{"formula": "TiPd9Zn2", "sg": "P4/mmm", "xc": "ML-r2SCAN meta-GGA", "estimated band gap [eV]": 0.00}
{"formula": "monoclinic Al1 Ge3 La2 Pt5", "sg": "P2/m", "xc": "ML-r2SCAN meta-GGA", "estimated band gap [eV]": 0.00}
{"formula": "rhombohedral Ga7 Ge1 Ir32 Mg8 Zn16", "sg": "R-3m", "xc": "ML-r2SCAN meta-GGA", "estimated band gap [eV]": 0.00}
{"formula": "cubic C3 Te1 Ti3 V1", "sg": "I4132", "xc": "ML-r2SCAN meta-GGA", "estimated band gap [eV]": 0.00}